Estimates from a network trained on simulations for possibly hypothetical materials:

Calculations on Ca$_3$NdTbTe$_3$S$_2$ in R3m, #160 with ML-r2SCAN meta-GGA yield a shear modulus of 35.3 GPa. With ML-r2SCAN meta-GGA, we obtain for Hf15PbSi16 in Cm a shear modulus of 86 GPa.